Neural-network predictions for possibly hypothetical materials:

Task: estimate the ML-r²SCAN with HSE06 band edges result for antisite Nd on the Mo sublattice in Nd₂MoO₆ [#29] (in the growth environment that most promotes this defect) (remark: further charges may be stable).
Answer: E_form (EF at midgap) 3.53 eV

Task: estimate the ML-r²SCAN+rVV10 result for BL As₂S₃ (SG #2) (remark: this method failed a lab check).
Answer: separation energy per unit area 0.261 J/m²

Q: What does ML-r²SCAN give for Sr₃Ir₄Si₄ [#217] (remark: without LO-TO splitting)?
A: The highest Γ-point phonon frequency is 444 cm⁻¹.

Q: What does ML-r²SCAN give for Nb₃Ge on AlGaN₂ (0001)?
A: The interface energy E_int is 0.70 J/m².

Q: What does ML-r²SCAN with HSE06's shift give for non-crystalline Ti₂₃.₈B₁₇.₃O₂₉.₄N₂₉.₄ (remark: a learned potential made the glass; this method failed a lab check)?
A: The predicted Tauc-plot optical bandgap is 3.09 eV.

Task: estimate the ML-r²SCAN result for W alloyed with K (T = 750 K).
Answer: grain-boundary segregation free energy ΔG_seg -2.70 eV

Q: What does ML-r²SCAN give for Ta₂MnOs [#225]?
A: The direction-averaged coefficient of linear thermal expansion (CLTE) at 300 K is 6.0 ppm/K.

Task: estimate the ML-HSE result for K₆Na₆Zn₃Te₂O₇ [#2].
Answer: ε∞ 3.26

Q: What does ML-r²SCAN give for the (001) surface of Y2ReC2 [Pnma]?
A: The surface energy per unit area is 1.69 J/m².

Q: What does ML-r²SCAN give for Pt5CuZn4 [P4/mmm]?
A: The formation energy is -0.53 eV atom⁻¹.

Task: estimate the ML-r²SCAN+rVV10 result for AlRh₃S₆(210) surface [#141].
Answer: ionization energy 5.61 eV

Task: estimate the ML-r²SCAN+rVV10 result for bilayer CuTa2S4 (remark: this method failed a lab check).
Answer: separation energy per unit area 0.403 J/m²